Q: What does ML-r2SCAN give for a MgMn₂Co₄Ge(001) slab [P4/mmm]?
A: The γ_surf is 1.90 J/m^2.

Q: What does ML-r2SCAN+U give for Ni₂CoV₂O₈ [Cmce]?
A: The formation energy is -1.89 eV per atom.

Q: What does ML-r2SCAN+rVV10 give for CuAu(101) on top of C-terminated antiperovskite-structured Ti₃AlC(111) (remark: this method failed a lab check)?
A: The ideal work of separation is 3.18 J/m^2.

Q: What does ML-r2SCAN give for a K₃VO₃Se(11-20) slab [R3c]?
A: The VBM depth below vacuum is 3.98 eV.

Task: estimate the ML-r2SCAN result for TbCu4Zn8 [I4/mmm].
Answer: electrical resistivity at 300 K 17.2 uOhm cm

Task: estimate the ML-r2SCAN+rVV10 with HSE06 band edges result for cubic MgAl₂O₄(100)/rhombohedral Ca₂PI(0001).
Answer: valence band discontinuity ΔE_v (positive if higher in MgAl₂O₄) -3.91 eV

Task: estimate the ML-r2SCAN result for Hf3Zn4Al2 [C2/m].
Answer: estimated E_gap 0.00 eV

Task: estimate the ML-r2SCAN+U result for PbCo3(P2O7)2 [P21/c].
Answer: formation energy -2.18 eV per atom

Q: What does ML-r2SCAN+rVV10 give for amorphous Zr56Zn44 oxide (remark: a learned potential made the glass)?
A: The modulus of elasticity is 120 GPa.

Task: estimate the ML-r2SCAN+rVV10 result for CrB-type NiB(010) on a tetragonal CaO₂(001) substrate (remark: this method failed a lab check).
Answer: ideal work of separation 1.86 J/m^2

Q: What does ML-r2SCAN give for an In₂₃VSb₈Se₄₈(101) slab [Pm]?
A: The γ_surf is 0.21 J/m^2.

Q: What does ML-r2SCAN give for lithium sodium tetraborate (NaLiB₄O₇) [Fdd2]?
A: The average lattice thermal conductivity κ_L at room temperature without isotope scattering (Boltzmann transport equation, r2SCAN) is 2.43 W/(m·K).